Estimates, from a fitted model

# ML-estimated bulk modulus [GPa]; ML-estimated θ_D [K]; ML-estimated thermal conductivity [W/(m K)]
Co0.62Ir0.38 is 254, 410, 65
Ba4Tm2TiAs6 is 47.5, 220, 0.9
BI3O9 is 30.3, 250, 1.5
PbTi2O6 is 185, 500, 6.0
Be12P is 117, 1100, 57
RuSbO4 is 221, 540, 15
FeC2 is 225, 750, 48
As6Ba10O24S is 63, 300, 1.6
Hf5O6 is 210, 410, 7.3
Pd3Ir is 225, 310, 71
PtSi2 (P63/mmc, No. 194) is 163, 340, 31
ordered RuGa0.5Al0.5 is 217, 440, 66
Ho2CdO4 is 139, 340, 3.6
B0.67C0.44N0.56 is 322, 1600, 230
Sr6Sn3CoMoO16 is 137, 440, 1.9
Ag3P is 81, 200, 26
Mn2.43Fe0.47Sr0.012Ca0.108Al1.98Si3O12 is 178, 730, 4.3
Hg0.9Fe0.1Te is 40.9, 130, 0.69
WGd2O5 is 151, 380, 3.2
InSbS is 28.4, 190, 2.0
SiNiO3 is 141, 660, 7.1
TiP3 is 109, 540, 11
V2Gd is 79, 220, 11
BTe3Rh is 48.2, 200, 3.6
Ca0.7Ba0.3F2 is 69, 400, 3.2
RbCoBr3 is 16.8, 140, 0.9
NbF is 106, 330, 25
Sc2Ti4N is 117, 450, 5.9
AuZn2 is 108, 220, 100
Na0.54Ca0.4Mg0.46Ti0.6Si2O6 is 111, 640, 3.0
PdMn7 is 99, 380, 12
Ca3Sb0.01V1.99O8 is 77, 450, 3.1